Estimates, from a fitted model

Columns: ML-estimated fundamental gap [eV]; ML-estimated melting point T_m [K]; ML-estimated highest optical phonon frequency [cm-1]; ML-estimated thermal conductivity [W/(m K)]; ML-estimated shear modulus [GPa]
Li3.9Mn1.1TeO6: 2.9, 1365, 693, 2.6, 56
Zn0.1Cd0.9Br2: 4.4, 773, 194, 1.0, 9
Ni0.12Mg0.88Te: 1.6, 1276, 277, 1.6, 15
Sr0.32Hg0.68Te: 1.1, 997, 154, 0.49, 15
CH6NSnI2.95Cl0.05: 1.2, 502, 2740, 1.0, 5.9
BaPt0.95Hf0.05F6: 3.5, 925, 613, 1.1, 19
Cs2WO3.74Cl2.26: 4.0, 748, 1035, 0.9, 6.9
K1.6Rb0.4In3CsS6: 3.1, 1185, 355, 1.1, 13
Cu2Ge0.6Si0.4S3: 1.9, 1165, 525, 1.5, 34
Ga6GeTe2PbSe10: 1.8, 1070, 310, 0.75, 18
Ga4HgAs4S: 1.1, 1248, 340, 2.8, 37
Mn0.88Cd0.12Ga2Se4: 2.5, 1264, 259, 2.4, 21
Cd3Sb2O8: 2.9, 1594, 746, 3.5, 54
SrI0.08Br1.92 [Fm-3m]: 6.1, 1033, 150, 0.9, 12
Rb3Hf2AsSe11: 1.7, 1005, 299, 0.60, 11
Na2Al2SiO6 [Fdd2]: 6.3, 1457, 1020, 2.7, 43
K6Sc2Sn6Hg9O27: 2.7, 1282, 735, 1.3, 30
Zr0.004In0.04Ga0.036Sn0.95Te: 0.30, 906, 86.9, 1.3, 19
Tl2HgSe4: 1.0, 749, 213, 0.53, 13
Cu3(OI)2: 1.3, 915, 599, 1.8, 14
Rb0.16Cs0.84PbI3: 1.9, 733, 119, 0.24, 6.3
Sr2Al3Ge2H5: 1.1, 974, 1459, 3.3, 33
ZnLa2Se4: 2.0, 1617, 235, 1.1, 28
K0.1Rb0.9LuS2: 4.0, 1883, 285, 2.6, 30